Rough figures, taken from calculations and perturbed at random.

What does approximate DFT-HSE06 give for the metastable transition level below conduction band (0/-1) of Be on Ga's site next to Cd on Ga's site in wurtzite GaN (P63mc)? 2.55 eV.
The approximate DFT-HSE06 metastable transition level below conduction band (-2/-3) for a complex of yttrium incorporated on the zirconium sublattice and tantalum incorporated on the hafnium sublattice in ordered Hf0.5Zr0.5O2 (Pc, ordered mixed crystal) (remark: some electrons of Ta_Hf–Y_Zr(-3) may be the host's own) is about 0.39 eV.
Evaluating the metastable transition level below conduction band (0/-1) for a vacancy of N next to interstitial H in beta-Si3N4 (P63/m) (remark: the host may rearrange around v_N–H_i(0)) with approximate DFT-HSE06 gives 1.2 eV.
Approximate DFT-HSE06 metastable transition level below conduction band (+1/0) for copper at an interstitial site in sapphire (Al2O3): about 0.55 eV.
For the metastable transition level below conduction band (+3/+2) of C on O's site next to S on O's site in beta-Ga2O3 (C2/m), approximate DFT-HSE06 yields about 2.30 eV.
Next is a complex of titanium incorporated on the hafnium sublattice and nitrogen incorporated on the oxygen sublattice in ordered Hf0.5Zr0.5O2 (Pc, ordered mixed crystal), where approximate DFT-HSE06 puts the metastable transition level below conduction band (+4/+3) at about 4.3 eV.
Q: What is the approximate DFT-HSE06 metastable transition level below conduction band (0/-1) for a complex of a vacancy on the strontium sublattice and scandium incorporated on the titanium sublattice in tetragonal SrTiO3 (remark: sensitive to the host's soft mode; the perfect host can distort, which the reference lacks; the host may rearrange around Sc_Ti–v_Sr(0))? A: about 2.63 eV.
The approximate DFT-HSE06 functional places the metastable transition level below conduction band (+1/0) for a complex of chlorine at an interstitial site and bismuth on a lattice site in diamond cubic Si (Fd-3m) at 0.7 eV.
For a vacancy on the arsenic sublattice in zinc-blende GaAs (F-43m) (remark: v_As can rearrange into a lower defect), the metastable transition level below conduction band (+3/+2) expected from approximate DFT-HSE06 is 1.13 eV.
Within approximate DFT-HSE06, the metastable transition level below conduction band (+1/0) for a complex of germanium incorporated on the zirconium sublattice and carbon incorporated on the oxygen sublattice in monoclinic ZrO2 (P21/c) comes to about 1.5 eV.
With exchange and correlation described by approximate DFT-HSE06, the metastable transition level below conduction band (+8/+7) for N on O's site next to interstitial H in anatase TiO2 (I41/amd) (remark: the host may rearrange around N_O–H_i(+8); N_O–H_i(+8) may not be converged) is 2.00 eV.
The entry for a complex of hydrogen at an interstitial site and arsenic incorporated on the silicon sublattice in alpha-quartz SiO2 records the approximate DFT-HSE06 metastable transition level below conduction band (-1/-2) as 1.6 eV.
